Surrogate-model predictions

HfSiO4 (space group I41/amd), Na on Hf's site next to Ta on Si's site by ML-estimated DFT-HSE06 => binding energy (positive if they attract) (between neutral defects) 5.67 eV
diamond-cubic Ge (space group Fd-3m), Ga on Ge's site next to Te on Ge's site by estimated DFT-HSE06 => binding energy (positive if they attract) (between neutral defects) 1.58 eV
diamond cubic Si (space group Fd-3m), Ag on Si's site next to Li on Si's site by ML-predicted DFT-HSE06 => binding energy (positive if they attract) (between neutral defects) 2.38 eV
monoclinic ZrO2 (space group P21/c), Mn interstitial complexed with the F interstitial (Mn_i–F_i) by ML-DFT-HSE06 => binding energy (positive if they attract) (F_i(-1) + Mn_i(+2) → F_i–Mn_i(+1)) 0.77 eV